Estimates, from a fitted model

compound | ML-estimated thermal conductivity [W/m·K]
ScNiO: 16.7
KGa5PbO9: 2.61
SCoMn: 6.4
BeAg2SnSe4: 0.69
Ba0.94Sr0.06SnO3: 7.1
Nd3ZrSb5: 8.8
Ba0.6Sr0.4F2 (Fm-3m, no. 225): 3.41
In2NbTe4 (P-3m1, no. 164): 0.78
BeAs2Sn (I-42d, no. 122): 10.9
CeBiSe2O: 0.82
HfRhSb: 9.6
Al2Co2NiP2O12: 3.93
RbSn2Cl5: 0.57
Ca2YbRuO6: 3.10
CrTeCl: 2.95
MnAsS3: 2.80
InOCl0.5Br0.5: 3.68
Ca2C1.98Ru0.02O4 (P21/c, no. 14): 4.40
NbSe1.94S0.06: 3.95
Be0.7Hg0.3Te (F-43m, no. 216): 2.74
V2P0.8S0.2C (P63/mmc, no. 194): 22.6
Cu3NbS3.86Se0.14: 3.64
SrGa2GeO6 (R3, no. 146): 2.90
Ba10RbP6O24F3: 1.57